Formula  Space group  Functional  Result
Re2O5(SO4)2  Pba2  ML-r²SCAN+rVV10  m$_e$* 17.1 m_e
ZnBi$_2$Te$_4$  No. 121  ML-r²SCAN+rVV10  average linear thermal expansion coefficient at 300 K 12.1 10⁻⁶/K